| crystal | symmetry | functional | remark | result |
|---|---|---|---|---|
| a-Ge₆Si₁₀Te₅₆Se₂₈ (at.%) | - | ML-r2SCAN with HSE06's shift | a learned potential made the glass; this method failed a lab check | predicted Tauc gap 0.82 eV |
| cubic Lu₄Te₆O₁₉ | I23, cubic | ML-r2SCAN, quasi-harmonic to first order | - | mean linear thermal expansion at 300 K by r2SCAN 11.1 10⁻⁶/K |
| (01-14) trigonal Sn₂Pd₄Ca₃ surface | P3m1, trigonal | ML-r2SCAN | - | work function 3.48 eV |
| cubic Na₆O₅AsI | F-43m, cubic | ML-r2SCAN | - | mean electron mass 0.40 m_e |
| cubic NbN(100)/ZnF₂(100) stack | - | ML-r2SCAN+rVV10 with HSE06 band edges | this method failed a lab check | electron barrier 0.64 eV |
| Au(001) coating on GeO₂(110) (rutile structure) | - | ML-r2SCAN+rVV10 | this method failed a lab check | work of separation 0.89 J/m² |
| VTe4 | P21/m | ML-r2SCAN+D4 | - | bulk modulus 21.9 GPa |
| film of La₃In on Si(001), with Pt segregated at the interface | - | ML-r2SCAN with HSE06 band edges | this method failed a lab check | electron barrier 0.25 eV |
| tetragonal PdHg₃NiAl | I4mm, tetragonal | ML-r2SCAN | - | energy of formation -0.14 eV/atom |
| monoclinic Ag₁₈Fe₅Zn₅Ba₁₀Te₁₂ | Pm, monoclinic | ML-r2SCAN | - | plasma frequency 1.18 eV |
| Zn3HgV12O32 | C2/m | ML-r2SCAN+U | - | shear modulus 33.1 GPa |
| monoclinic Y₅SbP₄ | C2/m, monoclinic | ML-r2SCAN+rVV10 | - | shear modulus 58 GPa |